Values estimated by a neural network for possibly hypothetical materials (not simulated directly):

Crystal, Theory, Remark, Electron barrier [eV]
c-BN(110)/TiS interface, ML-r2SCAN with HSE06 band edges, this method failed a lab check, 3.04
Si(110)/PtPb4 interface, ML-r2SCAN with HSE06 band edges, this method failed a lab check, 0.67
InGaP2(001)/CoGa3 interface, ML-r2SCAN with HSE06 band edges, this method failed a lab check, 0.81
RhTe2 on Ge(001), ML-r2SCAN with HSE06 band edges, this method failed a lab check, 0.62